# Learned estimates of DFT results

ML-r2SCAN+rVV10 with HSE06 band edges run on SnO2(101) covered by CuS2(110) (remark: this method failed a lab check) finished: ΦBp = 2.7 eV
ML-r²SCAN run on SCu6Ge in P4/mmm finished: ρλ = 13 ×10⁻¹⁶ Ω m²
ML-r²SCAN run on K2VO2(AsO4) in P21/c finished: maximum ωLO(Γ) = 1025 cm-1
ML-r²SCAN run on hexagonal terbium indate in P63cm, No. 185 finished: stiffness coefficient c13 = 119 GPa